Provenance: each value below was estimated by a machine-learned model emulating the named method, and none was calculated or measured. Some random noise has been added.

The surrogate HSE06 result for the pair stabilization energy (energy saved by combining two neutral defects into a neutral complex) of germanium containing Al substituting for Ge and interstitial Ag as nearest neighbours is 1.1 eV.
At the surrogate HSE06 level, the defect-pair binding energy for the Ru interstitial adjacent to the F_i defect in germanium (remark: all defects neutral) is about 1.4 eV.
Within the surrogate HSE06 approximation, the neutral-state binding energy for a pair of adjacent defects in SiGe, ordered as zinc blende (the real alloy is random) comprising interstitial Zr and the Sn-on-Si substitution takes the value 0.2 eV.
In the surrogate HSE06 description of an extra Ru atom between lattice sites attached to a monovacancy with two Al substituted in its first shell in germanium (remark: all defects neutral), the binding energy of the added interstitial is about 2.9 eV.
Based on surrogate HSE06, the binding energy (energy released when two neutral defects form a neutral pair) for substitutional Ni on the Si site and the S-on-Ge substitution side by side in SiGe, ordered as zinc blende (the real alloy is random) is estimated at 2.44 eV.
For a pair of adjacent defects in SiGe (F-43m) comprising substitutional Re on the Ge site and the Ru_i defect, the binding energy (separated minus paired, all defects neutral) at the surrogate HSE06 level of theory is about 1.7 eV.
For a cluster of two C and two In substituted next to a vacancy in germanium, the cluster binding energy (isolated neutral vacancy and dopants minus the neutral cluster) at the surrogate HSE06 level of theory is 2.2 eV.
The pair dissociation energy (energy needed to split the neutral pair into isolated neutral defects) for the nearest-neighbour pair of the Ag_i defect and Ga at a site normally held by Ge in Ge (Fd-3m), according to surrogate HSE06, is 0.8 eV.
The pair binding energy (neutral charge states, negative if unbound) obtained with surrogate HSE06 for substitutional Sb on the Ge site immediately neighbouring one Cu atom in place of a host Ge atom in SiGe is about 1.2 eV.
With surrogate HSE06, the defect binding energy (pair and separate parts all uncharged, positive means bound) for the first-neighbour pair formed by substitutional Cd and one Fe atom in an interstitial position in Ge (Fd-3m) is 1.2 eV.
Surrogate HSE06 predicts the pair binding energy for a single Au atom replacing Ge paired with Y substituting for Ge at nearest-neighbour distance in germanium (remark: all defects neutral) to be about 1.6 eV.
In this work, the interstitial binding energy (relative to the existing neutral cluster and a distant neutral interstitial, positive if bound) for an extra Ta atom between lattice sites added to the dopant-decorated vacancy B2V in Ge at the surrogate HSE06 level is 5.10 eV.
Note on Co at a site normally held by Si immediately neighbouring S on the Si sublattice in silicon: complex binding energy (sum of the two neutral formation energies minus that of the neutral pair) with surrogate HSE06 is about 2.17 eV.
This section concerns the Cr-on-Ge substitution as a nearest neighbour of a single Au interstitial in SiGe, ordered as zinc blende (the real alloy is random), whose neutral-pair binding energy in surrogate HSE06 is 1.4 eV.
